Estimated by a model fitted to DFT

Within ML-HSE06, Al at a Si site next to Ca replacing a Si atom in alpha-quartz SiO2 (space group P3221) (remark: shallow levels aren't counted) is found to have a 0/-1 transition level relative to the CBM (downward) of 5.52 eV.